Properties predicted by machine learning:

β-Al1.5In0.5O3/β-Al0.5Ga1.5O3 on β-Al1.25In0.25Ga0.5O3(−201); an ML model of a dielectric-dependent hybrid + spin-orbit coupling (remark: this method failed a lab check); CBM of β-Al0.5Ga1.5O3 relative to β-Al1.5In0.5O3 -0.6 eV
Fe3Si2O8 [P21/c], (100) surface; ML-r²SCAN; VBM depth below vacuum 6.1 eV
Zn2SiSe4 [Pnma], (100) surface, from the bulk band edges; ML-HSE; VBM depth below vacuum 6.6 eV
Zr0.9Ta0.1O2.05–ML MoS2 interface; ML-r2SCAN with hybrid band edges (remark: a learned potential made the glass; this method failed a lab check); CBM of Zr0.9Ta0.1O2.05 relative to MoS2 1.7 eV